Rough figures, taken from calculations and perturbed at random

- monoclinic zirconium dioxide, Znᵢ migration, q=+2: approximate HSE06 migration barrier (within the (1 0 0) plane) 2.03 eV
- hafnia (HfO₂) (No. 29), nearest-neighbor Mg_Hf–La_Hf pair: approximate HSE06 (remark: the host may rearrange around La_Hf–Mg_Hf(+1)) transition level above valence band (+1/0) 0.95 eV